compound & symmetry & system & functional & result \\
\hline
monoclinic Cu2S2TeZr & C2/m & at 300 K & ML-r²SCAN+rVV10 & isotopically pure lattice thermal conductivity 2.52 W/(m·K) \\
(10-11)-oriented rhombohedral BaF6Pb surface & R-3 & from the bulk band edges & ML-hybrid DFT (HSE06) & ionisation energy 10.80 eV \\